Approximate values from a learned model for known or invented materials (not calculations):

[ML-r²SCAN+rVV10 with HSE06 band edges] P4/mmm NbRu(101) on Fm-3m MgO(100) (remark: this method failed a lab check): n-type SBH = 2.62 eV
[ML-r²SCAN+rVV10 with HSE06 band edges] P42/mnm RuO2(101)/Pnma BaBr2(100) Schottky contact (remark: this method failed a lab check): n-type SBH = 2.91 eV
[ML-r²SCAN+rVV10 with HSE06 band edges] P4/nmm ZrS(001)/P4/nmm Bi2OS2(001) Schottky contact (remark: this method failed a lab check): n-type SBH = -0.58 eV
[ML-r²SCAN+rVV10 with HSE06 band edges] Pm-3m PrCd(110)/I4/mmm Bi2O2Te(101) Schottky contact (remark: this method failed a lab check; 4f levels left out): n-type SBH = -0.69 eV
[ML-r²SCAN+rVV10 with HSE06 band edges] Fddd TiSi2(111) on R-3m Sr3V2O8(0001) (remark: this method failed a lab check): n-type SBH = 1.40 eV
[ML-r²SCAN+rVV10 with HSE06 band edges] P21/m HfTe3(10-1)/P4mm PbTiO3(210) Schottky contact (remark: this method failed a lab check): n-type SBH = 1.14 eV
[ML-r²SCAN+rVV10 with HSE06 band edges] Pm-3m RuAl(111)/P63mc GaN(10-10) Schottky contact, fit 3 (remark: this method failed a lab check): n-type SBH = 1.32 eV
[ML-r²SCAN+rVV10 with HSE06 band edges] P6/mmm YSi2(10-11)/C2/c Ta2O5(100) Schottky contact (remark: this method failed a lab check): n-type SBH = 0.36 eV
[ML-r²SCAN+rVV10 with HSE06 band edges] Fm-3m Ni(100)/R-3 CrI3(0001) Schottky contact (remark: this method failed a lab check): n-type SBH = 0.55 eV
[ML-r²SCAN+rVV10 with HSE06 band edges] Fm-3m Pt(110)/Pnma NdBO3(101) Schottky contact, fit 3 (remark: this method failed a lab check; 4f levels left out): n-type SBH = 3.59 eV
[ML-r²SCAN+rVV10 with HSE06 band edges] P63/mmc La(0001)/F-43m InP(110) Schottky contact (remark: this method failed a lab check): n-type SBH = 0.29 eV
[ML-r²SCAN+rVV10 with HSE06 band edges] P-6m2 TaN(10-10)/C2/c VS4(11-1) Schottky contact (remark: this method failed a lab check): n-type SBH = 1.24 eV
[ML-r²SCAN+rVV10 with HSE06 band edges] Fm-3m Al(100)/Cmce BaB2Se6(001) Schottky contact (remark: this method failed a lab check): n-type SBH = 1.20 eV
[ML-r²SCAN+rVV10 with HSE06 band edges] P6/mmm TaB2(0001)/F-43m BN(110) Schottky contact (remark: this method failed a lab check): n-type SBH = 3.12 eV
[ML-r²SCAN+rVV10 with HSE06 band edges] I4/mmm Gd2BiO2(103)/Pnma GeS(100) Schottky contact (remark: this method failed a lab check; 4f levels left out): n-type SBH = 0.68 eV
[ML-r²SCAN+rVV10 with HSE06 band edges] Im-3m Nb(110) on I4/mmm BaO2(001) (remark: this method failed a lab check): n-type SBH = 2.33 eV
[ML-r²SCAN+rVV10 with HSE06 band edges] Pm-3m NdB6(111)/Cmce FeSi2(201) Schottky contact (remark: this method failed a lab check; 4f levels left out): n-type SBH = 1.08 eV
[ML-r²SCAN+rVV10 with HSE06 band edges] Cmcm ScSi(111)/F-43m InP(110) Schottky contact (remark: this method failed a lab check): n-type SBH = 0.25 eV
[ML-r²SCAN+rVV10 with HSE06 band edges] P6/mmm SrAg5(0001) on P-3m1 HfSe2(0001) (remark: this method failed a lab check): n-type SBH = 0.17 eV
[ML-r²SCAN+rVV10 with HSE06 band edges] Fm-3m TiN(100)/R-3m KTbS2(10-11) Schottky contact (remark: this method failed a lab check; 4f levels left out): n-type SBH = 0.31 eV
[ML-r²SCAN+rVV10 with HSE06 band edges] Pm-3m PdCu3(110)/P41212 TeO2(101) Schottky contact (remark: this method failed a lab check): n-type SBH = 1.56 eV
[ML-r²SCAN+rVV10 with HSE06 band edges] I4/mmm WSi2(101)/Pnma Sb2S3(100) Schottky contact (remark: this method failed a lab check): n-type SBH = 0.67 eV
[ML-r²SCAN+rVV10 with HSE06 band edges] Fm-3m Pt(111) on Pnma MoO3(100) (remark: this method failed a lab check): n-type SBH = 0.27 eV
[ML-r²SCAN+rVV10 with HSE06 band edges] P42/mnm RuO2(110)/I4/mmm K2HgO2(001) Schottky contact (remark: this method failed a lab check): n-type SBH = 2.68 eV